Note: every value here is a machine-learned estimate of the named method's result; none was calculated or measured. Some random noise has been added.

For Ru(0001) on SrF2(110) (fluorite structure) with 8.5 Si atoms per square nanometre where the two meet (remark: not checked against measurements), ML-estimated r2SCAN gives the work of separation (relaxed, with the impurity staying on whichever surface gives the lower energy) as 0.39 J/m2.
If ML-estimated r2SCAN is used for the K(110)/rock salt-type TiC(110) interface with 4.2e14 O atoms per square centimetre (remark: not checked against measurements), the resulting work of adhesion (energy per area to part the interface into relaxed surfaces, leaving the impurity where the energy is lower) is 1.4 J/m2.
Estimated relaxed work of separation (cost per unit area of detaching the film, with the impurity on the more favourable face) for a layer of Co(0001) on a substrate of ζ-Fe2N-type Mo2C(101) with C at a dose of 8.3e14 cm^-2 sandwiched between them (remark: this method has passed no lab check, and failed one on pairs that react) (ML-estimated r2SCAN+rVV10): 3.75 J/m2.
With the ML-estimated r2SCAN functional, the relaxed work of separation for Au(111)/Sr-ended cubic perovskite-type SrVO3(001) with 0.25 ML of N between film and substrate (remark: not checked against measurements) works out to 0.9 J/m2.
The ML-estimated r2SCAN relaxed separation energy per unit area for a film of Y(0001) on YF3(010) (β-YF3 structure) with 0.90 ML of B at the interface (remark: not checked against measurements) is 0.76 J/m2.
Within the ML-estimated r2SCAN approximation, the relaxed work of separation (cost per unit area of detaching the film, with the impurity on the more favourable face) for Cu(001) bonded to valentinite-type Sb2O3(100) with 1.3e15 S atoms per square centimetre in between (remark: not checked against measurements) takes the value about 0.07 J/m2.
The ML-estimated r2SCAN result for the relaxed adhesion energy (work per area to split the interface, minimized over which surface keeps the impurity) of a film of Bi(0001) on Al-ended 211 MAX-type V2AlC(0001) with 2.6 atoms of Cr per square nanometre at the interface (remark: not checked against measurements) is 0.75 J/m².
For an overlayer of Sn(100) on Ta-ended aluminium diboride-type TaB2(0001) with 1 ML of O at the buried interface (remark: not checked against measurements), the relaxed separation work at the ML-estimated r2SCAN level of theory is 0.11 J/m2.
If you need the separation energy per unit area (after relaxation, impurity kept on the side that minimizes the energy) for a layer of Cd(0001) on a substrate of B-ended aluminium diboride-type HfB2(0001) with 5.9 atoms of Al per square nanometre sandwiched between them (remark: not checked against measurements), ML-estimated r2SCAN gives 1.1 J/m².
Within the ML-estimated r2SCAN+rVV10 approximation, the work of separation after relaxation for the Ag(001)/rutile-type IrO2(100) interface with 11.8 atoms/nm² of F (remark: this method has passed no lab check, and failed one on pairs that react) takes the value about 2.2 J/m².
For ZrO2(111) (baddeleyite structure) covered first with Cr at a coverage of 0.25 ML and then with AgMg(110) (remark: this method failed a lab check: a work of adhesion's change between two substrates), the ML-estimated r2SCAN+rVV10 relaxed work of adhesion is about 0.89 J/m².
